ML estimates for real and hypothetical materials.

crystal	symmetry	functional	elastic constant C$_{66}$ [GPa]
AgPtInO$_4$	Imma	ML-r2SCAN	25.9
SrRhZn$_2$	Cmcm	ML-r2SCAN	19.3
Nd$_2$Ag$_2$O$_2$SeS	Cm	ML-r2SCAN	41.6
Ag$_6$PaVSe$_8$	P2$_1$	ML-r2SCAN+rVV10	9.6
Rb2Sc2O3F2	I4/mmm	ML-r2SCAN	68.9
YSnSi	Imma	ML-r2SCAN	41.9
Ca2Ir2MoSn3	Cm	ML-r2SCAN	41.2
DyAuGe	Cmcm	ML-r2SCAN	53.0
Rb2GeSe3	C2/m	ML-r2SCAN	5.2
BaSc$_2$O	P$\bar{4}$m2	ML-r2SCAN	24.4
Ag$_2$Co$_3$V$_2$O$_8$(OH)$_2$	C2/m	ML-r2SCAN+U	31.1
Ti3WIr2	P4/mmm	ML-r2SCAN	97.7
MgSi$_{10}$B$_2$O$_{24}$	Cm	ML-r2SCAN	33.3
Hf$_3$ZnN	Cmcm	ML-r2SCAN	122.9
CsCdAsS3	P21/c	ML-r2SCAN+rVV10	10.6
Zr$_6$NbAu	I4/mmm	ML-r2SCAN	42.5
CuN$_2$O$_7$	P$\bar{1}$	ML-r2SCAN+U	10.9
ScHfPd$_2$	Amm2	ML-r2SCAN	57.6
Ti3Zn2Si	P4/mmm	ML-r2SCAN	74.5
NdZnO$_2$Cl	Pm	ML-r2SCAN+rVV10	49.8
Sc$_2$V$_4$SiP$_3$	P4mm	ML-r2SCAN	138.1
ScRh2Ga3	P4/mmm	ML-r2SCAN	73.8
Rh$_2$InP	Pmmn	ML-r2SCAN	78.8
Sc$_2$MgTiN	P4/mmm	ML-r2SCAN	74.6